# Learned estimates of DFT results for known or invented materials (not first-principles results)

compound & theory & free energy of grain boundary segregation [eV] \\
\hline
Ta(Ba) alloy at 400 K & ML-r2SCAN & -1.71 \\